# Properties predicted by machine learning for materials that may not exist (not calculations)

When ZnB9S in R3, No. 146 is calculated with ML-r2SCAN, the electronic permittivity is 8.1.
When Li2CdGeO4 in P2_1/c, No. 14 is calculated with ML-r2SCAN, the electronic permittivity is 3.20.
We ran ML-r2SCAN on LiZnInS3 in R3m, No. 160 and found that its electronic permittivity by r2SCAN is 5.43.
We ran ML-HSE06, on the structure from r2SCAN+U on Na4Co3AlS8 in R-3m and found that its electronic permittivity is 6.83.
When FrK5F6 in C2/m, No. 12 is calculated with ML-HSE06, the electronic permittivity is 1.99.
When half-Heusler LiInSi is calculated with ML-HSE06, the electronic permittivity is 15.3.
When La9Ti3Ni2O23 in R-3m is calculated with ML-r2SCAN+U, the electronic permittivity is 5.91.
We ran ML-HSE06 on SrLa2BiO7 in Cc, No. 9 and found that its electronic permittivity is 4.36.
When Gd3Ga4BiO12 in I4/m is calculated with ML-HSE06, the electronic permittivity is 4.43.
We ran ML-HSE06, on the structure from r2SCAN+U on Mg30MnVO32 in P4/mmm, No. 123 and found that its electronic permittivity is 3.05.
When ScAsO3 in C2/c, No. 15 is calculated with ML-HSE06, the electronic permittivity is 3.78.
When Ba4Cu3O6(O2) in R3m, No. 160 is calculated with ML-HSE06, the electronic permittivity is 4.56.